Within ML-r²SCAN, PtThLi2Sr2F14 (I-4) is found to have an effective mass of holes of 31 m₀.